Within ML-r²SCAN, Na2SrSn2O6 (space group I4/mmm) is found to have an average volume per atom of 13.5 Å3/atom.